Surrogate-model predictions

Compound & Space group & Case & Functional & Remark & Result \\
\hline
wurtzite ZnO & P63mc & Ga on O's site next to I on O's site & ML-predicted hybrid DFT (HSE06) & shallow levels aren't counted & ε(2+/4+) − E$_v$ 0.56 eV \\
bulk 2H-tungsten diselenide & - & Sn$_\text{i}$ diffusion, 2+ charge state & surrogate hybrid DFT (HSE06) & - & migration barrier 1.54 eV \\
cubic indium oxide & - & complex of a S atom occupying an O lattice site and Cr in an interstitial position & estimated hybrid DFT (HSE06) & - & pair binding energy (S$_\text{O}^{2+}$ + Cr$_\text{i}^{3+}$ → (S$_\text{O}$-Cr$_\text{i}$)$^{5+}$, > 0 is attractive) -1.38 eV \\
zincblende boron nitride & - & Va$_\text{N}$-mediated Cl$_\text{N}$ diffusion, 3+ charge state & estimated hybrid DFT (HSE06) & - & migration barrier 6.97 eV \\
monoclinic hafnium oxide & - & complex of a Ta atom occupying a Hf lattice site and Cr in an interstitial position & ML-predicted hybrid DFT (HSE06) & shallow levels aren't counted & ε(3+/4+) − E$_v$ 1.87 eV \\
cubic diamond (carbon) & - & complex of substitutional In and substitutional P & estimated hybrid DFT (HSE06) & - & pair binding energy (In$_\text{C}^{-}$ + P$_\text{C}^{0}$ + e⁻ → (In$_\text{C}$-P$_\text{C}$)$^{2-}$, > 0 is attractive) -0.97 eV \\
silicon (Si) & - & complex of substitutional Ge and Cl in an interstitial position & ML-estimated hybrid DFT (HSE06) & - & pair binding energy (Ge$_\text{Si}^{0}$ + Cl$_\text{i}^{+}$ → (Ge$_\text{Si}$-Cl$_\text{i}$)$^{+}$, > 0 is attractive) -0.05 eV \\
HfSiO4 & I41/amd & La on Hf's site next to Zn on Hf's site & ML-estimated hybrid DFT (HSE06) & - & pair binding energy (E$_F$ at the VBM, > 0 is attractive) 0.49 eV \\
4H-SiC & P63mc & interstitial H next to interstitial Li & ML-predicted hybrid DFT (HSE06) & shallow levels aren't counted & E$_c$ − ε(0/2+) 1.92 eV \\
quartz (silica) & #154 & complex of a Hf atom occupying a Si lattice site and a K atom occupying a Si lattice site & estimated hybrid DFT (HSE06) & shallow levels aren't counted & ε(2-/-) − E$_v$ 3.68 eV \\
La2O3 & P-3m1 & Br migration by the vacancy mechanism, hexagonal, on O's site, paired with a vacancy of O, charge -1 & surrogate DFT (r2SCAN) & - & migration barrier 2.8 eV \\
alpha-quartz germanium dioxide & #152 & complex of an Ag atom occupying a Ge lattice site and a Lu atom occupying a Ge lattice site & ML-predicted hybrid DFT (HSE06) & - & pair binding energy (neutral defects, > 0 is attractive) 1.66 eV \\